Estimates, from a fitted model

For each compound: ML-estimated band gap [electronvolts]; ML-estimated compression modulus [GPa]
Sc$_2$HgO$_4$ | 3.61 159
Ga6Se10Cd | 2.43 43.0
ZnNbNO2 | 2.42 188
Tm$_2$Cr$_{0.92}$V$_{0.08}$O$_4$ | 2.39 150
PrSiTe$_3$ | 1.13 35.9
NdBaCu2O5 | 1.57 116
Al3HgPS8 | 3.01 35.0
ZnSe$_3$O$_{10}$ | 4.35 32.5
Te0.8S0.2 | 0.67 19.8
cubic K$_{0.4}$Cs$_{0.6}$F (space group Fm-3m) | 9.92 28.0
Cs$_5$Al$_6$S$_6$ | 2.21 21.2
Na2W3O10 (space group C2/c) | 3.74 68
Na3Lu3Mg2Cd4Te12 | 1.76 31.2
ZnAl$_{0.85}$In$_{0.15}$SbTe | 1.79 52
HgAl$_2$Te$_4$ | 1.79 33.0